At the ML-r2SCAN level, orthorhombic Lu2BeO4 in Pnma shows a hole mass of 2.29 m_e.
At the ML-r2SCAN level, monoclinic YCuHgSe3 in P21/m shows a hole mass of 0.93 m_e.
According to ML-r2SCAN+rVV10, triclinic Ge7H7P3O6 in P-1 has a hole mass of 2.40 m_e.
At the ML-r2SCAN+rVV10 level, Rb3GaGe2S7 in Pbcn shows a hole mass of 4.0 m_e.
According to ML-r2SCAN+rVV10, triclinic C25H25ClO5 in P1 has a hole mass of 14.6 m_e.
At the ML-r2SCAN+rVV10 level, triclinic C11H11BrAs2O2S in P-1 shows a hole mass of 7.3 m_e.
At the ML-r2SCAN level, triclinic TiAlTlW2O11 in P-1 shows a hole mass of 3.5 m_e.
According to ML-r2SCAN+rVV10, Ca4As2Se in I4/m has a hole mass of 0.92 m_e.